Estimated by a model fitted to DFT

[estimated r2SCAN+rVV10] film of dihafnium sulfide (0001) on Nb₃B₂(110): W_sep = 5.17 J/m2
[estimated r2SCAN+rVV10] film of nickel monosilicide (011) on palladium silicide (101̄0): W_sep = 2.94 J/m2